Surrogate-model predictions for possibly hypothetical materials (not calculations).

Task: estimate the ML-r2SCAN+rVV10 with HSE06 band edges result for F on Se's site in HgCd2Se3 (Cc) (in the growth that favours it most) (remark: further charges may be stable).
Answer: formation energy (EF = Eg/2) 0.72 eV

Task: estimate the ML-r2SCAN+rVV10 with HSE06 band edges result for gold substituting for hafnium in HfV4S8 (P6_3/mmc, No. 194) (Δμ at the growth limit of lowest defect ΔHf) (remark: further charges may be stable).
Answer: formation energy (EF = Eg/2) 1.44 eV

Q: What does ML-r2SCAN+rVV10 with HSE06 band edges give for hydrogen at an interstitial site in Sb2S6O21 (P-1, No. 2) (Δμ at the growth limit of lowest defect ΔHf) (remark: further charges may be stable)?
A: The formation energy (EF = Eg/2) is 0.95 eV.

Q: What does an ML model of the study of a defect (r2SCAN, against HSE06's band edges) give for interstitial H in ZnO (Fm-3m) (remark: further charges may be stable)?
A: The defect formation energy at mid-gap under the most favorable growth conditions is 0.83 eV.

Q: What does ML-r2SCAN with HSE06 band edges give for an indium vacancy in AgZn2InS4 (I-42m, No. 121) (Δμ at the growth limit of lowest defect ΔHf) (remark: further charges may be stable)?
A: The formation energy (EF = Eg/2) is 2.49 eV.

Task: estimate the ML-r2SCAN with HSE06 band edges result for a sulfur vacancy in Cd3Se2S (Cmc2_1, No. 36) (Δμ at the growth limit of lowest defect ΔHf) (remark: further charges may be stable).
Answer: formation energy (EF = Eg/2) 1.12 eV

Task: estimate the ML-r2SCAN+rVV10 with HSE06 band edges result for Pt on Mg's site in Cu2MgSiTe4 (I-42m) (in the growth that favours it most) (remark: further charges may be stable).
Answer: formation energy (EF = Eg/2) 1.53 eV

Task: estimate the ML-r2SCAN with HSE06 band edges result for sodium substituting for cadmium in AgCd2GaS4 (I-42m, No. 121) (Δμ at the growth limit of lowest defect ΔHf) (remark: further charges may be stable).
Answer: formation energy (EF = Eg/2) 0.56 eV

Task: estimate the ML-r2SCAN+rVV10 with HSE06 band edges result for an indium vacancy in Ag3InS3 (P2_1/c, No. 14) (Δμ at the growth limit of lowest defect ΔHf) (remark: further charges may be stable).
Answer: formation energy (EF = Eg/2) 1.46 eV

Q: What does ML-r2SCAN+rVV10 with HSE06 band edges give for bromine substituting for selenium in SSe (P1, No. 1) (Δμ at the growth limit of lowest defect ΔHf) (remark: further charges may be stable)?
A: The formation energy (EF = Eg/2) is 1.58 eV.

Q: What does an ML model of the study of a defect (r2SCAN+rVV10, against HSE06's band edges) give for Br on Se's site in C2N2Se (Cmce) (remark: further charges may be stable)?
A: The defect formation energy at mid-gap under the most favorable growth conditions is 2.12 eV.

Task: estimate the ML-r2SCAN with HSE06 band edges result for magnesium substituting for oxygen in Ca5(BO3)3F (Cm, No. 8) (Δμ at the growth limit of lowest defect ΔHf) (remark: further charges may be stable).
Answer: formation energy (EF = Eg/2) 2.91 eV